Estimates from a network trained on simulations for possibly hypothetical materials

crystal & space group & method & remark & result \\
\hline
amorphous 59.4SnO$_2$–21.2In$_2$O$_3$–19.4MgO (mol%) & - & ML-r2SCAN+rVV10 & a learned potential made the glass & Young's modulus E 121 GPa \\
tetragonal BaTiO$_3$(100) covered by CuBS$_2$(101), lattice match 2 & - & ML-r2SCAN+rVV10 with HSE06 band edges & - & valence band lineup (film measured from the substrate) 2.07 eV \\
Cr$_3$Sn$_5$B & Cmcm, orthorhombic & ML-DFT (PBEsol) & - & bulk modulus B 100 GPa \\
K(110)/Y$_2$Si$_2$O$_7$(110) & - & ML-r2SCAN+rVV10 & this method failed a lab check & ideal work of separation 0.43 J/m2 \\